Surrogate-model predictions for possibly hypothetical materials.

With ML-r2SCAN+rVV10 with HSE06 band edges, we obtain for a hexagonal Hf(10-10)/cubic CrN(100) stack (remark: this method failed a lab check) an electron barrier of 0.4 eV.
With ML-r2SCAN+rVV10 with HSE06 band edges, we obtain for a cubic YPt3(100)/rhombohedral TiNb3O6(11-20) stack (remark: this method failed a lab check) an electron barrier of 0.6 eV.
Calculations on a Heusler Co2MnSn(111)/rhombohedral Tl2O(0001) stack with ML-r2SCAN+rVV10 with HSE06 band edges (remark: this method failed a lab check) yield an electron barrier of -0.2 eV.
Calculations on P63/mmc ZrNi3(10-10) on C2221 Y3TaO7(010), fit 3 with ML-r2SCAN+rVV10 with HSE06 band edges (remark: this method failed a lab check) yield an electron barrier of 1.3 eV.
Calculations on Fm-3m ZrN(100) on Pa-3 MgSe2(100) with ML-r2SCAN+rVV10 with HSE06 band edges (remark: this method failed a lab check) yield an electron barrier of 1.1 eV.
Calculations on an orthorhombic V3B4(001)/α-GaGeTe(0001) stack with ML-r2SCAN+rVV10 with HSE06 band edges (remark: this method failed a lab check) yield an electron barrier of 0.4 eV.
With ML-r2SCAN+rVV10 with HSE06 band edges, we obtain for a monoclinic Ni5Ge3(100)/rock-salt LiH(100) stack (remark: this method failed a lab check) an electron barrier of 1.5 eV.
Calculations on P63/mmc PtSn(10-10) on P41212 TeO2(101) with ML-r2SCAN+rVV10 with HSE06 band edges (remark: this method failed a lab check) yield an electron barrier of 1.4 eV.